Surrogate-model predictions

| Formula | Space group | Case | Method | Migration barrier [eV] |
|---|---|---|---|---|
| In2O3 | Ia-3 | Re migration by the vacancy mechanism, bixbyite, on In's site, paired with a vacancy of In, charge -1 | surrogate HSE06 | 3.39 |
| wurtzite zinc monoxide | - | C–vacancy pair moving on the O sublattice, -2 charge state | ML-r2SCAN | 2.73 |
| α-quartz germanium(IV) oxide | - | interstitial C diffusion, neutral | surrogate r2SCAN | 2.34 |
| 3C-carborundum | - | interstitial Co diffusion, +1 charge state | surrogate r2SCAN | 2.77 |